Lu4HfO8 (space group Cmcm) was studied in ML-r²SCAN, where its E_form equals -3.8 eV atom⁻¹.

MgSn3Se4 (space group Pm-3m) was studied in ML-r²SCAN, where its E_form equals -0.6 eV atom⁻¹.

Within ML-r²SCAN, HfZr7O16 (space group P1) is found to have an E_form of -3.7 eV atom⁻¹.

Within ML-r2SCAN+rVV10, TaSnN3 (space group Cmc21) is found to have an E_form of -0.6 eV atom⁻¹.